Machine-learning estimates, not calculations

With ML-predicted HSE06, we obtain for the (La_Hf–Na_Hf) defect complex in monoclinic HfO₂ [P2₁/c, monoclinic] (remark: shallow levels aren't counted) an ε(2-/4-) − E_v of 2.14 eV.